At the ML-r2SCAN level, La2Pd3CuGe4 (space group P-4m2, tetragonal) shows a visible light transmittance of a 10 nm film of 36.9 %.